Read every value below as a machine-learned estimate of what the stated method would give, not as a calculation or measurement. Some random noise has been added.

Question: For a pair of adjacent defects in zinc-blende AlAs comprising the Cl-on-As substitution and a vacancy left by a missing Al atom, what is the pair stabilization energy (energy saved by combining two neutral defects into a neutral complex) in ML-estimated HSE06? Answer: 3.76 eV.
For reference, the ML-estimated r2SCAN+rVV10 relaxed work of adhesion for Na(110)/Ti-ended Mn5Si3-type Ti5Si3(10-11) with O at a dose of 3.3e14 cm^-2 between film and substrate (remark: this method has passed no lab check, and failed one on pairs that react) is 0.8 J/m2.
When As occupying one Si site immediately neighbouring the Li-on-Si substitution in SiGe (F-43m) is treated with ML-estimated HSE06, the pair stabilization energy (energy saved by combining two neutral defects into a neutral complex) is 1.1 eV.
For a system consisting of interstitial Hf in the interfacial region of amorphous Sc0.9Si0.1O1.55/Ge(001) (remark: an idealized interface; a learned potential made the glass), the ML-estimated r2SCAN segregation energy (negative when the best interface site is more stable than a site inside the semiconductor) is -6.7 eV.
Within ML-estimated r2SCAN, the bulk-to-interface transfer energy (dopant energy at the best interface site minus that in the semiconductor) for the W interstitial at the interface between YH2 (relaxed from COD 9009050) and Si(001) (remark: an idealized interface) comes to -2.3 eV.
Applied to Ni(111)/Pt-ended PtCoO2(0001) (delafossite structure) with N at a coverage of 0.11 ML between film and substrate (remark: not checked against measurements), ML-estimated r2SCAN gives the separation energy per unit area (after relaxation, impurity kept on the side that minimizes the energy) as about 4.4 J/m2.
According to ML-estimated HSE06, the stepwise interstitial binding energy for interstitial W added to the dopant-decorated vacancy Ge2V in silicon (remark: all defects neutral) equals 3.3 eV.
Using ML-estimated HSE06, we find that the neutral-interstitial binding energy for a vacancy with three Te on neighbouring lattice sites in germanium with an interstitial Ti atom attached is 1.65 eV.
For Sn substituting for Si at the Ti2Pd/Si(110) interface (remark: an idealized interface), we find the ML-estimated r2SCAN segregation energy (negative when the best interface site is more stable than a site inside the semiconductor) to be -1.00 eV.
In this work, the relaxed work of separation (impurity left on the energetically preferred surface) for NiAl(110) in contact with rock salt-type VC(001) across an interface containing a sheet density of 7.8e14 F atoms per cm² (remark: not checked against measurements) at the ML-estimated r2SCAN level is 0.40 J/m².
The predicted interfacial dopant segregation energy for a single Bi atom replacing Si at the junction of amorphous Ga2O3 and Si(001) (remark: an idealized interface; a learned potential made the glass), using ML-estimated r2SCAN, is -0.7 eV.
The defect-defect binding energy that ML-estimated HSE06 assigns to a defect pair in Y2O3 with an interstitial S atom next to a single F atom replacing O (remark: all defects neutral) is 3.7 eV.
Based on ML-estimated r2SCAN, the segregation energy (best interface site versus semiconductor bulk, negative values favour pile-up) for the Ni3Sb/Si(111) heterointerface hosting substitutional Al (remark: an idealized interface) is estimated at -1.9 eV.
In ML-estimated HSE06, the sequential binding energy (energy with which the preformed neutral cluster holds one further neutral interstitial) associated with interstitial Ta added to the AsV complex in silicon is 3.0 eV.
Method: ML-estimated HSE06; property: pair binding strength (energy by which the neutral pair lies below its separate neutral constituents); structure: the nearest-neighbour pair of one Cl atom in place of a host Ge atom and interstitial Nb in germanium; value: 2.26 eV.
Based on ML-estimated HSE06, the total cluster binding energy for a vacancy with two As and two Ge on neighbouring lattice sites in Si (remark: all defects neutral) is estimated at 4.41 eV.
Going by ML-estimated r2SCAN, the segregation energy (best interface site versus semiconductor bulk, negative values favour pile-up) for an interface between ScP and Si(001) containing the Ge_Si substitutional defect (remark: an idealized interface) should be 0.2 eV.
Density functional theory with ML-estimated r2SCAN puts the energy of segregation (dopant at the optimal interface site minus dopant in the semiconductor) for an extra Sc atom between lattice sites at the plane of contact between AuCu and SiGe(110) (remark: an idealized interface) at -2.8 eV.
